ML estimates (not simulated directly)

We ran ML-r2SCAN on Nb dissolved in Au at 750 K and found that its free energy of segregation to grain boundaries is -0.19 eV. We ran ML-r2SCAN on Au in Al at 650 K and found that its free energy of segregation to grain boundaries is -0.44 eV. When Re in W at 650 K is calculated with ML-r2SCAN, the free energy of segregation to grain boundaries is -0.56 eV. We ran ML-r2SCAN on Tl dissolved in Al at 650 K and found that its free energy of segregation to grain boundaries is -0.75 eV.